We used a machine-learned model to estimate what the named method would give for every value below; these are not calculations or measurements. Some random noise has been added.

Note that the ML-r²SCAN solute segregation energy (energy with the dopant at its preferred interface site less that with it in the semiconductor) for an interstitial Sc atom placed at the Y2In (relaxed from COD 1539401)-on-Si (111) interface (remark: an idealized interface) is -1.00 eV.
For the bulk-to-interface segregation energy of the C-on-Si substitution at an interface site in the YCu2/Si (111) stack (remark: an idealized interface), ML-r²SCAN yields -0.4 eV.
The predicted minimum segregation energy (interface minus semiconductor interior, at the most favourable site) for an interface between W and Si (001) containing a single Mn interstitial (remark: an idealized interface), using ML-r²SCAN, is -2.6 eV.
With ML-r²SCAN, the segregation energy (negative when the best interface site is more stable than a site inside the semiconductor) for the Te-on-Si substitution at the interface that Si3Ge (001) forms with a-Ga2O3 (remark: an idealized interface; a learned potential made the glass) is -0.8 eV.
Modelling an interstitial Mn atom at the interface between NbPt2 and Si (110) (remark: an idealized interface) with ML-r²SCAN, one finds that the segregation energy (best interface site versus semiconductor bulk, negative values favour pile-up) is about -1.4 eV.
For the Mo_i defect placed at the TaV2-on-Si (110) interface (remark: an idealized interface), ML-r²SCAN gives the segregation energy as -3.67 eV.
The ML-r²SCAN data give the interfacial segregation energy for the P_Si substitutional defect at the buried interface of Ba-covered SiGe (110) (remark: an idealized interface) as -2.0 eV.
System: the Yb/Si (001) interface with an interstitial Pt atom (remark: an idealized interface); functional: ML-r²SCAN; segregation energy per atom (most stable interface position minus a position inside the semiconductor): about -3.1 eV.
For the segregation energy of Sb occupying one Si site at an interface site in the HfGe (FeB type)/SiGe (001) stack (remark: an idealized interface), ML-r²SCAN yields -0.70 eV.
With the ML-r²SCAN functional, the segregation energy (minimum dopant energy over interface sites minus its energy within the semiconductor) for the H interstitial at the interface of Os (hcp) on SiGe (001) (remark: an idealized interface) works out to -1.3 eV.
Next is an interface between Ca (fcc) and Si (001) containing Mg at a site normally held by Si (remark: an idealized interface), where ML-r²SCAN puts the dopant segregation energy (positive if the dopant prefers the semiconductor interior to every interface site) at -2.9 eV.
Result for the Ru/SiGe (001) heterointerface hosting the Ni_i defect (remark: an idealized interface), ML-r²SCAN level, interface segregation energy (lowest-energy interface site minus semiconductor bulk site): -1.6 eV.
For a substitutional Sn atom at the buried interface of Hf-covered Ge (110) (remark: an idealized interface), the bulk-to-interface transfer energy (dopant energy at the best interface site minus that in the semiconductor) at the ML-r²SCAN level of theory is -0.3 eV.
ML-r²SCAN dopant segregation energy (positive if the dopant prefers the semiconductor interior to every interface site) for an interstitial B atom located at the Ge (111)/La5Si3 boundary (remark: an idealized interface): -4.16 eV.
Density functional theory with ML-r²SCAN puts the segregation energy (best interface site versus semiconductor bulk, negative values favour pile-up) for an extra Mn atom between lattice sites sitting between the Y5Si3 (Mn5Si3 type) film and the Ge (001) surface (remark: an idealized interface) at -3.0 eV.
The ML-r²SCAN functional places the dopant segregation energy (positive if the dopant prefers the semiconductor interior to every interface site) for the Se_Si substitutional defect at the interface between TaRh3 and Si (001) (remark: an idealized interface) at -1.9 eV.
